Calculated results with some random noise added

[approximate HSE06] monoclinic ZrO2, Y_Zr-H_i complex: ε(0/-2) − E_V = 3.97 eV
[approximate HSE06] Hf0.5Zr0.5O2 in hafnia's polar orthorhombic form, with Hf and Zr in alternate (001) planes, one W atom in place of a host Hf atom and Y occupying one Zr site side by side (remark: some electrons of W_Hf–Y_Zr(-5) may be the host's own; some electrons of W_Hf–Y_Zr(-7) may be the host's own; W_Hf–Y_Zr(-7) may not be converged): -5/-7 thermodynamic level (from VBM) = 5.76 eV
[approximate HSE06] 4H-SiC (space group P63mc), first-neighbour pair formed by a single Mg atom replacing Si and a single Si vacancy (remark: Mg_Si–v_Si(-2) can rearrange into a lower defect; Mg_Si–v_Si(-3) can rearrange into a lower defect; Mg_Si–v_Si can rearrange into a lower defect): E(-2/-3) − E_VBM = 2.15 eV
[approximate HSE06] diamond, Al on C's site next to Al on C's site: transition level for +1/0 relative to the VBM = 0.91 eV
[approximate HSE06] α-Al2O3, nearest-neighbor pair of Ca replacing an Al atom and C substituting for O (remark: C_O–Ca_Al(-3) has rearranged away from the named sites): -2/-3 thermodynamic level (from VBM) = 4.82 eV
[approximate HSE06] monoclinic HfO2 (space group P21/c), substitutional tantalum on the hafnium sublattice beside indium at a hafnium site: location of ε(0/-1) above the valence band edge = 5.11 eV
[approximate HSE06] cubic BN, nearest-neighbour pair of one C atom in place of a host B atom and the O-on-N substitution: transition level above valence band (+2/+1) = 1.72 eV
[approximate HSE06] α-quartz SiO2, Ge on Si's site next to a vacancy of O: thermodynamic 0/-1 level above the valence band = 6.93 eV
[approximate HSE06] Ge-I, C on Ge's site next to N on Ge's site: transition level above valence band (0/-1) = 0.1 eV
[approximate HSE06] β-Ga2O3, Be on Ga's site next to Ti on Ga's site (remark: the host may rearrange around Be_Ga–Ti_Ga(+2)): transition level above valence band (+2/+1) = 0.28 eV
[approximate HSE06] wurtzite AlN (space group P63mc), S_N-S_N complex: transition level above valence band (0/-1) = 5.27 eV
[approximate HSE06] wurtzite GaN, carbon replacing a gallium atom paired with fluorine on the nitrogen site: transition level above valence band (+2/0) = 2.97 eV
[approximate HSE06] silicon, Pt replacing a Si atom beside Ge in place of one Si atom: +2/+1 level relative to the VBM = 0.01 eV